Surrogate-model predictions

| Formula | Space group | System | Theory | Remark | +4/+3 transition level relative to the CBM (downward) [eV] |
|---|---|---|---|---|---|
| beta-Ga2O3 | C2/m | Mo on Ga's site next to Si on Ga's site | ML-predicted HSE06 | shallow levels aren't counted | 3.08 |